ML estimates for real and hypothetical materials:

We ran ML-r2SCAN+rVV10 with HSE06 band edges on Fd-3m LaRu2(111) on Fm-3m MgO(100) (remark: this method failed a lab check) and found that its n-type Schottky barrier height is 2.5 eV.